CrAu₂LuS₄(001) slab (C2/c) / ML-r2SCAN+rVV10 / valence band maximum below the vacuum level 5.74 eV
NiB on 6H-SiC(0001) / ML-r2SCAN / energy per unit interface area 1.45 J/m^2
1L-WSe₂ with a La₂O₃ overlayer / ML-r2SCAN with hybrid band edges (remark: a learned potential made the glass; this method failed a lab check) / conduction band discontinuity (La₂O₃ relative to WSe₂) 3.08 eV
PbTcSb₂O₈ (P2₁/c) / ML-r2SCAN+rVV10 / K_0 98 GPa